1. orthorhombic NpBr₂Cl₃ (space group Imm2, #44): ML-r2SCAN+rVV10 shifted to the HSE06 gap static refractive index n(0) 2.01
2. trigonal Sr₂InRuO₆ (space group P3̄m1, #164): ML-r2SCAN shifted to the HSE06 gap static refractive index n(0) 2.26
3. Mg6MnO8 (space group Fm-3m): ML-r2SCAN+U shifted to the HSE06 gap static refractive index n(0) 1.83
4. monoclinic MgTaAs₂O₇ (space group C2, #5): ML-r2SCAN+U shifted to the HSE06 gap static refractive index n(0) 1.95
5. tetragonal SrAl₄S₇ (space group P4/mnc, #128): ML-r2SCAN+rVV10 shifted to the HSE06 gap static refractive index n(0) 2.14
6. SrCa2F7 (space group C2/m): ML-r2SCAN shifted to the HSE06 gap static refractive index n(0) 1.67
7. orthorhombic Nd₂GdSn₃N₃O₃ (space group Pca2₁, #29): ML-r2SCAN shifted to the HSE06 gap static refractive index n(0) 2.70
8. Rb2ScGe2BiSe5O3 (space group R3m): ML-r2SCAN+rVV10 shifted to the HSE06 gap static refractive index n(0) 2.37
9. monoclinic H₁₂C₂₃Cl₁₀O₇ (space group P2₁, #4): ML-r2SCAN+rVV10 shifted to the HSE06 gap static refractive index n(0) 1.76
10. orthorhombic YAgTeSe (space group Cmm2, #35): ML-r2SCAN+rVV10 shifted to the HSE06 gap static refractive index n(0) 2.92
11. orthorhombic Ca₂Sm₂O₅ (space group Pnma, #62): ML-r2SCAN shifted to the HSE06 gap static refractive index n(0) 1.89
12. tetragonal Cs₃Rb₄Ag₂Ge₃Cl₁₈F₅ (space group P4bm, #100): ML-r2SCAN shifted to the HSE06 gap static refractive index n(0) 1.79
13. monoclinic C₁₂H₂F₈N₂ (space group P2₁/c, #14): ML-r2SCAN+rVV10 shifted to the HSE06 gap static refractive index n(0) 1.87
14. Tl3MnBr5 (space group I4/mcm): ML-r2SCAN+U+rVV10 shifted to the HSE06 gap static refractive index n(0) 2.17
15. cubic Ra₂MgUO₆ (space group Fm3̄m, #225): ML-r2SCAN shifted to the HSE06 gap static refractive index n(0) 2.00
16. rhombohedral C₁₈H₄₈SnSi₄ (space group R3, #146): ML-r2SCAN+rVV10 shifted to the HSE06 gap static refractive index n(0) 1.68
17. monoclinic Rb₂IrV₂O₇ (space group C2/m, #12): ML-r2SCAN+U shifted to the HSE06 gap static refractive index n(0) 2.11
18. orthorhombic Li₂CaTi₂Si₄O₁₄ (space group Ima2, #46): ML-r2SCAN shifted to the HSE06 gap static refractive index n(0) 1.75
19. cubic Cs₂AgAsF₆ (space group Fm3̄m, #225): ML-r2SCAN shifted to the HSE06 gap static refractive index n(0) 1.74
20. monoclinic K₃Ce₂PuS₆ (space group C2/m, #12): ML-r2SCAN shifted to the HSE06 gap static refractive index n(0) 2.03
21. trigonal Ba₃Y₃NbSi₂O₁₄ (space group P321, #150): ML-r2SCAN+U shifted to the HSE06 gap static refractive index n(0) 1.85
22. Na6TaZn4RuO12 (space group P-1): ML-r2SCAN shifted to the HSE06 gap static refractive index n(0) 2.05
23. InPTe4 (space group P-42c): ML-r2SCAN+rVV10 shifted to the HSE06 gap static refractive index n(0) 3.04
24. tetragonal Ca₂Cd₂ZrSi₃O₁₂ (space group I4₁/acd, #142): ML-r2SCAN shifted to the HSE06 gap static refractive index n(0) 1.81